# Predictions of a model fitted to DFT for known or invented materials

Compound	Functional	Remark	Work of interfacial separation [J/m2]
P-3m1 PtSe2(0001) on Pbcn AlTaO4(010)	ML-r2SCAN+rVV10	this method failed a lab check	0.46